Estimates, from a fitted model

For each compound: ML-estimated band gap [eV]; ML-estimated energy of formation [eV per atom]; ML-estimated heat conductivity [W/(m K)]
EuFe₂O₅ = 1.62 -2.25 3.97
Tl0.4Cu0.6S2 = 1.59 -0.19 1.27
Sr₀.₉₇Fe₀.₀₃O = 4.17 -3.00 5.01
PrCuMo₁.₈W₀.₂O₈ = 1.93 -2.26 1.75
Li0.9Na0.1AsO3 = 5.15 -1.83 4.04
Ba4Mg3Br14 = 6.01 -2.29 0.61
Mg₀.₆₇Zn₀.₃₃O = 5.42 -2.67 7.0
Cs₂NaV₀.₉₇Cr₀.₀₃Cl₆ = 2.63 -2.04 0.83